Estimated by a model fitted to DFT

{"formula": "monoclinic HfO2", "sg": "P2_1/c, #14", "case": "pair made of an O monovacancy and P replacing O", "xc": "estimated HSE06", "remark": "shallow levels aren't counted", "transition level above valence band (-1/-2) [eV]": 5.53}